Estimates from a network trained on simulations for possibly hypothetical materials (not simulated directly).

With ML-HSE06 + SOC, we obtain for Zn0.4375Cd0.5625Se/In0.75Al0.25As0.9375P0.0625 on InAs0.0625P0.9375(110) (remark: this method failed a lab check) a CBM of In0.75Al0.25As0.9375P0.0625 relative to Zn0.4375Cd0.5625Se of 0.08 eV.
With ML-HSE06 + SOC, we obtain for an Al0.9375Ga0.0625As0.5P0.5/Al0.875Ga0.125As0.9375P0.0625 heterostructure, pseudomorphic on GaP(110) (remark: this method failed a lab check) a CBM of Al0.875Ga0.125As0.9375P0.0625 relative to Al0.9375Ga0.0625As0.5P0.5 of 0.01 eV.
With ML-HSE06 + SOC, we obtain for a Si0.78125Ge0.21875/GaAs0.5Sb0.5 heterostructure, pseudomorphic on GaP(001) (remark: this method failed a lab check) a CBM of GaAs0.5Sb0.5 relative to Si0.78125Ge0.21875 of 0.21 eV.
With ML-HSE06 + SOC, we obtain for an In0.625Ga0.375As0.6875P0.3125/Cd0.875Mg0.125S0.8125Te0.1875 heterostructure, pseudomorphic on InP(001) (remark: this method failed a lab check) a CBM of Cd0.875Mg0.125S0.8125Te0.1875 relative to In0.625Ga0.375As0.6875P0.3125 of 0.14 eV.
Calculations on GaP/In0.125Al0.875P on GaAs(001) with ML-HSE06 + SOC (remark: this method failed a lab check) yield a CBM of In0.125Al0.875P relative to GaP of -0.22 eV.
With ML-HSE06 + SOC, we obtain for GaSb/In0.125Al0.875N on Al0.5625Ga0.4375N(0001) (remark: this method failed a lab check) a CBM of In0.125Al0.875N relative to GaSb of 0.61 eV.
With ML-HSE06 + SOC, we obtain for Si0.28125Ge0.71875/Al0.625Ga0.375As0.8125Sb0.1875 on GaSb(001) (remark: this method failed a lab check) a CBM of Al0.625Ga0.375As0.8125Sb0.1875 relative to Si0.28125Ge0.71875 of 0.66 eV.
Calculations on an In0.1875Al0.8125As0.6875P0.3125/In0.125Al0.75Ga0.125P0.8125Sb0.1875 heterostructure, pseudomorphic on In0.375Ga0.625As(001) with ML-HSE06 + SOC (remark: this method failed a lab check) yield a CBM of In0.125Al0.75Ga0.125P0.8125Sb0.1875 relative to In0.1875Al0.8125As0.6875P0.3125 of -0.15 eV.
With ML-HSE06 + SOC, we obtain for In0.5Ga0.5As/In0.25Al0.75As0.6875Sb0.3125 on InP(110) (remark: this method failed a lab check) a CBM of In0.25Al0.75As0.6875Sb0.3125 relative to In0.5Ga0.5As of 0.91 eV.
Calculations on a CdS0.8125Se0.1875/In0.375Al0.125Ga0.5As0.5625P0.4375 heterostructure, pseudomorphic on In0.25Al0.75As(001) with ML-HSE06 + SOC (remark: this method failed a lab check) yield a CBM of In0.375Al0.125Ga0.5As0.5625P0.4375 relative to CdS0.8125Se0.1875 of 0.53 eV.
Calculations on an InAs/Zn0.3125Mg0.6875Se heterostructure, pseudomorphic on Al0.9375Ga0.0625Sb(001) with ML-HSE06 + SOC (remark: this method failed a lab check) yield a CBM of Zn0.3125Mg0.6875Se relative to InAs of 1.14 eV.
Calculations on a Si0.5625Ge0.4375/Si0.8125Ge0.1875 heterostructure, pseudomorphic on Si0.75Ge0.25(110) with ML-HSE06 + SOC (remark: this method failed a lab check) yield a CBM of Si0.8125Ge0.1875 relative to Si0.5625Ge0.4375 of -0.11 eV.